All results below come from a machine-learned surrogate that estimates what the named method would give; none is a calculation or measurement. Some random noise has been added.

Evaluating the bulk-to-interface transfer energy (dopant energy at the best interface site minus that in the semiconductor) for an interstitial Sc atom at the interface that Si(111) forms with Zr2Si (remark: an idealized interface) with ML-r2SCAN gives -1.9 eV.
Next is an extra Hf atom between lattice sites at the interface that Si(111) forms with BeAu (relaxed from COD 1510595) (remark: an idealized interface), where ML-r2SCAN puts the segregation energy per dopant atom at -1.7 eV.
Question: For the Al_i defect at the buried interface of Rh2Ge (Co2Si type)-covered Si(001) (remark: an idealized interface), what is the minimum segregation energy (interface minus semiconductor interior, at the most favourable site) in ML-r2SCAN? Answer: about -3.5 eV.
Within ML-r2SCAN, the dopant segregation energy (positive if the dopant prefers the semiconductor interior to every interface site) for S on the Ge sublattice at the junction of Mo3Si and Ge(110) (remark: an idealized interface) comes to -2.79 eV.
The ML-r2SCAN prediction for the segregation energy (dopant energy at the best interface site minus that inside the semiconductor) of an interstitial Sc atom where LaSi meets Ge(110) (remark: an idealized interface) is about -2.4 eV.
[ML-r2SCAN] The interface segregation energy (referenced to the dopant inside the semiconductor, negative if the best interface site attracts it) for the Te_Ge substitutional defect at the interface of Ge(001) with an overlayer of Mo8P5 (remark: an idealized interface) is -2.36 eV.
Method: ML-r2SCAN; property: best-site segregation energy; structure: Se occupying one Si site at the junction of TiAl (L10) and Si(110) (remark: an idealized interface); value: -3.09 eV.
For NiSi2 on Ge(001) with Au at an interstitial site at the interface (remark: an idealized interface), the ML-r2SCAN interface segregation energy (referenced to the dopant inside the semiconductor, negative if the best interface site attracts it) is -2.2 eV.
ML-r2SCAN puts the best-site segregation energy (interface minus semiconductor interior) for Er on Si(110) with the Nb interstitial at the interface (remark: an idealized interface) at -2.56 eV.
In the case of the As_Si substitutional defect at the interface that Si(110) forms with Pt2Si (ThH2 type) (remark: an idealized interface), the segregation energy per dopant atom from ML-r2SCAN is about -1.1 eV.
Next is Te substituting for Si at the Ta5B6/Si(110) interface (remark: an idealized interface), where ML-r2SCAN puts the segregation energy (energy change on moving the dopant from inside the semiconductor to its most stable interface site) at -2.2 eV.
